A fitted model's guesses for materials that may not exist (not calculations).

- trigonal HgAg6Sr2Ge3Se8S4 (No. 156): ML-r2SCAN bulk modulus B0 45 GPa